Surrogate-model predictions

P42/ncm AuBr(001) on P42/mnm MgTa2O6(100); ML-estimated r2SCAN+rVV10; work of separation 0.2 J/m²
Pd(100) (Fm-3m)/NiAl(110) (Pm-3m) junction; ML-estimated r2SCAN+rVV10; work of separation 4.2 J/m²
NbP(001) (I4₁md)/MoP(10-11) (P-6m2) junction; ML-estimated r2SCAN+rVV10; work of separation 4.3 J/m²
TaP(101) (I4₁md)/SrSe(100) (Fm-3m) junction; ML-estimated r2SCAN+rVV10 (remark: this method failed a lab check: work of separation); work of separation 0.8 J/m²
Pm-3m ZrRu(100) on Cmcm ZrSi2(021); ML-estimated r2SCAN+rVV10; work of separation 4.3 J/m²
Mo₂N(101) (I4₁/amd)/RuO₂(101) (P4₂/mnm) junction; ML-estimated r2SCAN+rVV10; work of separation 4.5 J/m²
LaMg₂(111) (Fd-3m)/YGe(001) (Cmcm) junction; ML-estimated r2SCAN+rVV10; work of separation 1.7 J/m²
YGe₃(010) (Cmcm)/Pt₅Se₄(001) (P2₁/c) junction; ML-estimated r2SCAN+rVV10; work of separation 2.5 J/m²
R-3m LiPb(11-20) on P6/mmm YSi2(10-10); ML-estimated r2SCAN+rVV10; work of separation 1 J/m²
C(111) (Fd-3m)/InSe(0001) (P6₃/mmc) junction; ML-estimated r2SCAN+rVV10; work of separation 1.5 J/m²
P63/mmc Ru(10-10) on Fm-3m ErSb(100); ML-estimated r2SCAN+rVV10; work of separation 3.1 J/m²
Ta₂N(0001) (P-31m)/Na(110) (Im-3m) junction; ML-estimated r2SCAN+rVV10; work of separation 1.6 J/m²